ML-r²SCAN+rVV10 with HSE06 band edges gives the orthorhombic Co2Si(100)/monoclinic SrBi2O4(100) interface (remark: this method failed a lab check) a barrier height Φ_Bn of 0.90 eV. ML-r2SCAN meta-GGA gives Fe4Ca3Au4 (space group Immm) a modulus of rigidity (G) of 28.4 GPa. ML-r²SCAN+rVV10 gives Cs4Mg3Cl10 (space group I4/mmm, tetragonal) an estimated band gap E_g of 5.33 eV. ML-HSE06 hybrid DFT predicts that CsGaSi7Te12 (space group P1, triclinic) has an estimated band gap E_g of 2.54 eV. ML-r²SCAN with HSE06 band edges predicts that the VNi2Ga/GaSb(001) interface (remark: this method failed a lab check) has a barrier height Φ_Bn of 0.31 eV. ML-r²SCAN with HSE06's shift gives a-(Ta2O5)0.818(BaO)0.182 (remark: a learned potential made the glass; this method failed a lab check) an estimated Tauc-plot optical bandgap of 4.68 eV. ML-r2SCAN meta-GGA predicts that the (01-15) facet of Pd2WRe3 (space group R-3m, rhombohedral) has an electron work function of 4.84 eV. ML-r²SCAN with hybrid band edges predicts that amorphous Si1O1.22N0.52 on Ga2AsSb (remark: a learned potential made the glass; this method failed a lab check) has an electron injection barrier of 3.65 eV. ML-r2SCAN meta-GGA predicts that the Hf2Ni/GaSb(110) interface has an interfacial energy of 0.26 J m-2. ML-r2SCAN meta-GGA gives Sc2AlCr5H3Au3 (space group I4/mcm, tetragonal) a compression modulus of 111 GPa. ML-r2SCAN meta-GGA gives the (113) facet of MoNiPt2 (space group Pmmm, orthorhombic) an electron work function of 5.13 eV. ML-HSE06+SOC predicts that Hg0.375Zn0.625S0.625Se0.375/In0.625Al0.1875Ga0.1875As0.125Sb0.875 on Zn0.1875Cd0.8125Se(001) (remark: this method failed a lab check) has a valence-band offset (first layer minus the second layer) of -1.32 eV. ML-r2SCAN meta-GGA gives LaSn2 (space group Cmmm) a ρ(300 K) of 39.1 μΩ cm. ML-HSE06+SOC gives an InxAl1−xN (x = 0.0625)/GaN heterostructure, coherently strained to (10−10)-oriented In0.0625Al0.9375N (remark: this method failed a lab check) a valence-band offset (first layer minus the second layer) of -0.75 eV. ML-r2SCAN meta-GGA gives HfMg3Ge3Pd (space group Pmmn, orthorhombic) an E_f of -0.44 eV/atom. ML-r²SCAN+rVV10 gives a-ZnO–Ga2O3–In2O3 (69.3 mol% ZnO, 21.6 mol% Ga2O3, 9.2 mol% In2O3) (remark: a learned potential made the glass) an energy of formation of -1.75 eV/atom.